| Compound | Space group | System | Functional | Result |
|---|---|---|---|---|
| trigonal Ga<sub>5</sub>TaZr<sub>3</sub> | P3m1 | (11-22) face | ML-RPBE | adsorption energy of N by RPBE -1.61 eV |
| rhombohedral InS<sub>8</sub>Ti<sub>4</sub> | R-3m | (11-20) face | ML-DFT (r2SCAN) | adsorption energy of N by r2SCAN 0.35 eV |
| PdBiSb | P213 | (100) surface | ML-DFT (r2SCAN) | adsorption energy of HCOO by r2SCAN -0.99 eV |
| orthorhombic Ga<sub>2</sub>SrZn | Cmcm | (010) face | ML-RPBE | adsorption energy of CO by RPBE -0.44 eV |
| CaMgHf2O6 | R-3 | (12-32) surface | an ML model of the study of adsorption in HSE06 (starting from r2SCAN's structures) | adsorption energy of F by HSE06 0.90 eV |
| hexagonal Au<sub>3</sub>Bi | P6<sub>3</sub>/mmc | (20-21) face | ML-RPBE | adsorption energy of C by RPBE 4.13 eV |
| cubic ordered Hf<sub>0.75</sub>Zr<sub>0.25</sub>C | Pm-3m | (100) face | ML-RPBE | adsorption energy of CO by RPBE -1.11 eV |
| tetragonal Cu<sub>4</sub>MgSc<sub>3</sub> | P4/mmm | (001) face | an ML model of the study of adsorption in HSE06 (starting from r2SCAN's structures) | adsorption energy of O by HSE06 -2.48 eV |
| triclinic La<sub>3</sub>OSn | P-1 | (001) face | ML-RPBE | adsorption energy of H by RPBE -0.73 eV |
| niobium metal | - | (210) face | ML-BEEF-vdW, on RPBE's structures | adsorption energy of H by BEEF-vdW -0.74 eV |
| ReGaPd14 | I4/mmm | (111) surface | ML-DFT (r2SCAN) | adsorption energy of CO by r2SCAN -2.14 eV |
| tetragonal InSn<sub>2</sub>Zn | P4/mmm | (100) face | an ML model of the study of adsorption in HSE06 (starting from r2SCAN's structures) | adsorption energy of Cl by HSE06 -0.60 eV |
| tetragonal CdCuSe<sub>2</sub> | I-42d | (110) face | ML-RPBE | adsorption energy of N by RPBE 2.17 eV |
| cubic BaPtZn<sub>3</sub> | Pm-3m | (221) face | an ML model of the study of adsorption in HSE06+D4 (starting from r2SCAN's structures) | adsorption energy of S by HSE06+D4 -2.13 eV |
| La5In3O | I4/mcm | (213) surface | ML-RPBE | adsorption energy of H by RPBE -0.85 eV |
| cubic In<sub>4</sub>S<sub>4</sub>Si | Pa-3 | (111) face | ML-RPBE | adsorption energy of H by RPBE -0.11 eV |
| monoclinic N<sub>3</sub>Ti<sub>2</sub>Zr | C2/m | (10-1) face | ML-DFT (r2SCAN) | adsorption energy of O by r2SCAN -1.05 eV |
| hexagonal Co<sub>2</sub>Si<sub>2</sub>Tb | P-6m2 | (0001) face | an ML model of the study of adsorption in HSE06+D4 (starting from r2SCAN+rVV10's structures) | adsorption energy of S by HSE06+D4 -3.13 eV |
| orthorhombic MgOZr<sub>3</sub> | Cmcm | (001) face | an ML model of the study of adsorption in HSE06 (starting from r2SCAN's structures) | adsorption energy of H by HSE06 -1.29 eV |
| orthorhombic AgPd<sub>2</sub>Te<sub>2</sub> | Ibam | (031) face | ML-RPBE | adsorption energy of S by RPBE 0.36 eV |
| Ca2TaWO6 | R3 | (0001) surface | ML-RPBE | adsorption energy of H by RPBE -0.49 eV |
| tetragonal BaCrMg<sub>13</sub>Te<sub>2</sub> | P4/mmm | (001) face | ML-RPBE | adsorption energy of OOH by RPBE 2.50 eV |
| rhombohedral C<sub>4</sub>HfV<sub>3</sub> | R-3m | (01-18) face | ML-RPBE | adsorption energy of H by RPBE -0.31 eV |
| Zr2TaC2 | C2/c | (10-1) surface | ML-BEEF-vdW, on RPBE's structures | adsorption energy of CO by BEEF-vdW -3.51 eV |